Output of a DFT surrogate for possibly hypothetical materials:

Compound, Symmetry, Theory, Figure of merit ρ0λ [×10⁻¹⁶ Ω m²]
AcRu2Si2, I4/mmm, ML-r2SCAN meta-GGA, 17.0
Sr-Y-Ag compound SrYAg2, "P4/mmm, no. 123", ML-r2SCAN meta-GGA, 12.8
strontium cobalt platinum oxide Sr2CoPtO6, "P21/c, no. 14", ML-r2SCAN+U, 36.9
Zr4PdSbN2, P-6m2, ML-r2SCAN meta-GGA, 15.9
Pr-Co-Sc-Bi compound Pr4CoScBi, "Cmcm, no. 63", ML-r2SCAN meta-GGA, 27.4
Cr4C3N, "Pm-3m, no. 221", ML-r2SCAN meta-GGA, 11.9
Sc2Al3Ge, R-3m, ML-r2SCAN meta-GGA, 20.8
N2Ba5Mg, C2/m, ML-r2SCAN meta-GGA, 59.1
Tb3Au4P4, Immm, ML-r2SCAN meta-GGA, 35.5
MgFe2SiC, "Cmcm, no. 63", ML-r2SCAN meta-GGA, 22.4
Ti-Pd-Au compound Ti6PdAu, "F4132, no. 210", ML-r2SCAN meta-GGA, 20.9
Sr3La3V2Ni16B40, "Fmm2, no. 42", ML-r2SCAN meta-GGA, 31.3
titanium indium antimonide Ti5In2Sb, "I4/mcm, no. 140", ML-r2SCAN+rVV10, 27.3
La-Ni-Au compound La2Ni5Au5, "Pmmm, no. 47", ML-r2SCAN meta-GGA, 18.1
barium iridium boride BaIr5B3, "Fmmm, no. 69", ML-r2SCAN meta-GGA, 16.2
Y4AgInO, Cmcm, ML-r2SCAN meta-GGA, 124
barium lead niobium oxide Ba4PbNb9O18, "P4/mmm, no. 123", ML-r2SCAN meta-GGA, 36.2
Pd2TaS4, P-42m, ML-r2SCAN+rVV10, 36.3
NbNiRuZn, I-4m2, ML-r2SCAN meta-GGA, 13.8
Y2Hf3Mg3B6Ir6Ru3, "C2/m, no. 12", ML-r2SCAN meta-GGA, 23.3
Ca-Al compound CaAl5, "Cmmm, no. 65", ML-r2SCAN meta-GGA, 11.0
Nb2Cu2BaO4Se2, I4/mmm, ML-r2SCAN+rVV10, 40.0
Ba3SbGa3, "C2/m, no. 12", ML-r2SCAN meta-GGA, 56.4
hafnium niobium aluminum carbide HfNb3Al2C2, "P3m1, no. 156", ML-r2SCAN meta-GGA, 18.8
Rh2AuIn, Fm-3m, ML-r2SCAN meta-GGA, 10.4
Ti12In5C8, P-6m2, ML-r2SCAN meta-GGA, 23.1
LaCu13, Fm-3c, ML-r2SCAN meta-GGA, 13.5
Pd4Pt3Ga, C2/m, ML-r2SCAN meta-GGA, 10.4
tantalum osmium arsenide Ta3OsAs4, "P-3m1, no. 164", ML-r2SCAN meta-GGA, 21.9
Ti-Zr-Rh compound TiZr2Rh, "I-42m, no. 121", ML-r2SCAN meta-GGA, 21.3
La3Mg6TaIr4Au, "I4mm, no. 107", ML-r2SCAN meta-GGA, 21.2
Cu6Sn3Te4S8, "Amm2, no. 38", ML-r2SCAN+rVV10, 37.5